Estimates, from a fitted model

# ML-estimated Debye temperature [kelvin]; ML-estimated bulk modulus [GPa]; ML-estimated Young's modulus [GPa]
Tm0.48Dy0.52Al2 (Fd-3m): 386 90 140
SiS: 334 28 51
SrHoCu0.4Cs0.6Te3: 167 30 44
Ru4Rh2O: 442 280 340
LaV6Sb6: 307 90 130
Si0.25Al0.75Zn2 (P6_3/mmc): 316 80 90
Y2MnCuO6: 475 170 190
ZrAl2.7Sn0.3: 511 100 190
BaCu2SnTe2Se2: 196 39 48
CaPH3O5: 454 51 62
Sr3P2: 264 42 54
HoHfNbVC: 265 130 150
AgSe2 (Pa-3): 187 59 43
Cr3SiN: 569 210 270
K4SnSe4: 161 17 19
TaB2Rh2: 328 280 290
Ca0.99Sr0.01Cu3Ru4O12: 506 230 210
ZnFe2S4: 344 75 80
Sr1.6In0.4Ni1.93Cd: 225 52 64
Mg3Sb0.597In0.8955Bi0.4975Te0.01: 240 42 55
Zn2Ti2Sb2OF2: 252 74 80
Ti3Ge (Pm-3n): 366 120 170
AuGeHf: 276 150 160
LaCo2Sn2C: 327 120 150